Estimated by a model fitted to DFT

## Pm-3m ThRh3(100) on Fm-3m Li2S(110)
ML-predicted r²SCAN+rVV10 results
remark: this method failed a lab check: work of separation
work per unit area to separate the interface into two free surfaces: 1.83 J m-2